Surrogate-model predictions

crystal & functional & work of separation (WoS) [J/m2] \\
\hline
cubic CuCl(100) deposited on PbFCl-type NdSF(001) & ML-predicted r²SCAN+rVV10 & 0.89 \\